Properties predicted by machine learning for known or invented materials (not first-principles results):

We ran ML-r2SCAN+rVV10 on FrRbIn2Cl8 (P63/m) and found that its effective mass (holes) is 7.9 m_e. We ran ML-r2SCAN+rVV10 on Al7H8P4 (#18) and found that its effective mass (holes) is 1.90 m_e. We ran ML-r2SCAN+U on Hf4MnSn3O12 (#2) and found that its effective mass (holes) is 2.57 m_e. We ran ML-r2SCAN on Ba7PbAl16O32 (R-3) and found that its effective mass (holes) is 9.1 m_e. We ran ML-r2SCAN+rVV10 on K2Tl2SnCl6 (C2/m) and found that its effective mass (holes) is 2.23 m_e. When beta-NaCaAlF6 is calculated with ML-r2SCAN, the effective mass (holes) is 30.7 m_e. When NaRbSnF6 (#67) is calculated with ML-r2SCAN, the effective mass (holes) is 15.6 m_e. When NaMg6GaS8 (#225) is calculated with ML-r2SCAN, the effective mass (holes) is 1.26 m_e. We ran ML-r2SCAN on K2In2RuO6 (#12) and found that its effective mass (holes) is 3.8 m_e. We ran ML-r2SCAN+rVV10 on Si8H12Cl2O4 (P21/c) and found that its effective mass (holes) is 3.4 m_e. We ran ML-r2SCAN on Ti2MnCu2Ni2SnO13 (#6) and found that its effective mass (holes) is 4.2 m_e. When Y4B14H8O9 (#14) is calculated with ML-r2SCAN+rVV10, the effective mass (holes) is 2.54 m_e. When K3U4O12 (#166) is calculated with ML-r2SCAN+U, the effective mass (holes) is 34 m_e. We ran ML-r2SCAN+U on Ba2VMn2O8 (P4bm) and found that its effective mass (holes) is 3.6 m_e. When C7H7BrOCr (#19) is calculated with ML-r2SCAN+rVV10, the effective mass (holes) is 23.1 m_e. When SnW2O8 (#156) is calculated with ML-r2SCAN, the effective mass (holes) is 5.7 m_e. We ran ML-r2SCAN+rVV10 on Ba2SrSnSe4 (#10) and found that its effective mass (holes) is 0.93 m_e. When CaInCl3 (#63) is calculated with ML-r2SCAN+rVV10, the effective mass (holes) is 1.76 m_e. When Lu2Mg2O5 (#63) is calculated with ML-r2SCAN, the effective mass (holes) is 1.76 m_e. We ran ML-r2SCAN on Cd3TiO5 (#129) and found that its effective mass (holes) is 1.63 m_e. When CaMgIn4S8 (#66) is calculated with ML-r2SCAN, the effective mass (holes) is 1.36 m_e. We ran ML-r2SCAN+U+rVV10 on RuVCl6 (P31m) and found that its effective mass (holes) is 5.6 m_e. When Cs4NbHI2F6 (#14) is calculated with ML-r2SCAN+rVV10, the effective mass (holes) is 5.5 m_e. We ran ML-HSE06 with spin-orbit coupling where it matters, averaged at 300 K, over all directions on SrGe2P2 (#105) and found that its direction-averaged hole mass from HSE06 is 0.33 m_e. We ran ML-r2SCAN on Sr4Ti3Nb2O15 (#186) and found that its effective mass (holes) is 3.19 m_e. When C18H20 (#14) is calculated with ML-r2SCAN, the effective mass (holes) is 5.7 m_e. When Tl3PtH5 (#127) is calculated with ML-r2SCAN, the effective mass (holes) is 0.41 m_e. When C18H12CuN6S4 (P-1) is calculated with ML-r2SCAN+rVV10, the effective mass (holes) is 9.5 m_e. When MgZrNi3Mo2O12 (#62) is calculated with ML-r2SCAN+U, the effective mass (holes) is 6.9 m_e. When C11H14O3Se2 (#4) is calculated with ML-r2SCAN+rVV10, the effective mass (holes) is 6.8 m_e. When CsZn5GaS7 (Pmn21) is calculated with ML-r2SCAN+rVV10, the effective mass (holes) is 1.35 m_e. When Na3Y2PuS6 (#12) is calculated with ML-r2SCAN, the effective mass (holes) is 15.8 m_e.